All values below are estimates from a machine-learned model of what the named method would give, not calculations or measurements. Some random noise has been added.

Our estimated HSE06 estimate of the binding energy (positive if they attract) (between neutral defects) for Cr on Ge's site next to F on Si's site in zinc-blende SiGe (F-43m, an ordered alloy) is 1.89 eV.
The estimated HSE06 prediction for the binding energy of the complex (neutral pair from neutral constituents, positive means attraction) of the W–N complex (Wᵢ–N_Ge) in diamond-cubic Ge is 2.9 eV.
If estimated HSE06 is used for one Nb atom in an interstitial position added to a cluster of one P substituted next to a vacancy in diamond-cubic Ge (Fd-3m), the resulting incremental binding energy (separate cluster and interstitial minus the combined complex, all neutral) is about 3.2 eV.
Modelling the Si3V cluster in diamond-cubic germanium after capturing B at an interstitial site (remark: all defects neutral) with estimated HSE06, one finds that the interstitial trapping energy is about 5.9 eV.
For the complex binding energy for neutral pair from neutral constituents (> 0 is attractive) for a defect pair of a sodium interstitial and substitutional nitrogen in Si, the estimated HSE06 value is 1.4 eV.
Entry for the SnZnV cluster in Si: estimated HSE06 total binding energy (neutral cluster relative to all its separate neutral parts, positive if bound) = 3.08 eV.
What does estimated HSE06 give for the trapping energy (energy released when the neutral cluster binds one more neutral interstitial) of the complex formed when one Hf atom in an interstitial position joins the dopant-decorated vacancy As2V in diamond-cubic Ge (Fd-3m)? 2.8 eV.
The table lists the estimated HSE06 E_bind (neutral pair from neutral constituents, energy cost of separating the pair) for Co on Si's site next to Se on Si's site in diamond cubic Si (Fd-3m) as about 2.2 eV.
What does estimated HSE06 give for the binding energy (positive if they attract) (between neutral defects) of the Bi_Si–Te_Si center in diamond cubic elemental silicon (Fd-3m, no. 227)? 0.0 eV.
Estimated HSE06 predicts the total cluster binding energy for a single Mg3SeV defect in diamond-cubic Ge (Fd-3m) (remark: all defects neutral) to be about 5.0 eV.
For an interstitial B atom next to Ru at the Ge position (B_i–Ru_Ge) in zinc-blende SiGe (chemically ordered alloy), the estimated HSE06 pairing energy for neutral defects (energy cost of separating the pair) is 2.1 eV.
What does estimated HSE06 give for the pair binding energy (positive if bound) for neutral defects of an Al_{i}-Al_{Ge} pair in diamond-cubic germanium (Fd-3m)? about 1.30 eV.
The estimated HSE06 functional places the capture energy (drop in energy on adding one neutral interstitial to the neutral cluster) for the complex formed when interstitial Fe joins a complex of one vacancy and one Si on adjoining lattice sites in diamond-cubic germanium at 4.3 eV.
The interstitial-to-cluster binding energy for a single Cr interstitial trapped by a vacancy with two Zn on neighbouring lattice sites in germanium (remark: all defects neutral), according to estimated HSE06, is about 2.10 eV.
Here the interstitial-to-cluster binding energy for Ge (germanium) containing one Co atom in an interstitial position attached to the vacancy-dopant cluster GaV (remark: all defects neutral) is given by estimated HSE06 as 3.4 eV.
As for the defect in diamond-cubic Ge (Fd-3m) made by adding H at an interstitial site to the vacancy-centred N2V cluster (remark: all defects neutral), the interstitial trapping energy with estimated HSE06 comes out at 2.7 eV.
